# Predictions of a model fitted to DFT (not first-principles results)

When B2AlN3 in Imm2 is calculated with ML-r2SCANh (remark: without LO-TO splitting), the ω_max(Γ) is 1097 1/cm.
When SrZnCd2HgGeS7 in C2/m is calculated with ML-r2SCAN meta-GGA (remark: without LO-TO splitting), the ω_max(Γ) is 407 1/cm.
When the titanium aluminum germanide Ti2AlGe in P6_3/mmc is calculated with ML-r2SCAN meta-GGA (remark: without LO-TO splitting), the ω_max(Γ) is 371 1/cm.
We ran ML-r2SCAN meta-GGA on the barium zinc oxide Ba3Zn2O5 in C2/c (remark: without LO-TO splitting) and found that its ω_max(Γ) is 583 1/cm.
When BaY2NiS5 in I4/mcm is calculated with ML-r2SCAN+U (remark: without LO-TO splitting), the ω_max(Γ) is 395 1/cm.
When SrPS3 in P21/c is calculated with ML-r2SCAN+rVV10 (remark: without LO-TO splitting), the ω_max(Γ) is 612 1/cm.
When the tantalum iridium oxide TaIr2O6 in P-31m is calculated with ML-r2SCAN+rVV10 (remark: without LO-TO splitting), the ω_max(Γ) is 745 1/cm.
We ran ML-r2SCAN meta-GGA on Y36W5TeO72 in P-1 (remark: without LO-TO splitting) and found that its ω_max(Γ) is 786 1/cm.